## cubic cadmium telluride (CdTe) (F-43m), (100)-oriented surface
ML-RPBE results
adsorption energy of CO by RPBE: 0.12 eV

## (120)-oriented orthorhombic Mo-Zn compound MoZn15 surface (Ibam)
an ML model of the study of adsorption in HSE06+D4 (starting from r2SCAN's structures) results
adsorption energy of H by HSE06+D4: -0.52 eV

## SrCo2Au5 (Immm), (010) surface
an ML model of the study of adsorption in HSE06+D4 (starting from r2SCAN's structures) results
adsorption energy of H by HSE06+D4: -0.27 eV

## BaMg2Pt (Cmcm), (110) surface
ML-r2SCAN results
adsorption energy of CO by r2SCAN: -1.17 eV